Within ML-r²SCAN and r²SCAN+rVV10, LiTiCr2AgS6 (P-1) is found to have a static εr of 28.1.
Within ML-B3LYP, HBO2 (C2) is found to have a static εr of 6.13.
Within ML-r²SCAN, Mg16Nb31VO96 (P1) is found to have a static εr of 22.5.
SrNb4Ge3O12 (C2/c) was studied in ML-r²SCAN+U and HSE06, where its static εr equals 17.7.
La3V2O10 (P1) was studied in ML-r²SCAN+U and HSE06, where its static εr equals 17.7.
Within ML-r²SCAN, Li6Sc2Br3F9 (P-1) is found to have a static εr of 8.8.
Within ML-r²SCAN+U and PBEsol+U, La2MgMnO6 (C2/c) is found to have a static εr of 27.0.
Within ML-HSE, HfSn3O8 (I-42m) is found to have a static εr of 24.3.
ordered Ba0.5Sr0.5ClF (P4mm) was studied in ML-r²SCAN, where its static εr equals 8.3.
Within ML-HSEsol, BaBiScHfSe6 (Pc) is found to have a static εr of 28.5.
Within ML-r²SCAN, Fr2AgCuF6 (I4/mmm) is found to have a static εr of 9.6.
Within ML-r²SCAN0, Sr6ScAl(BO3)6 (R-3) is found to have a static εr of 9.4.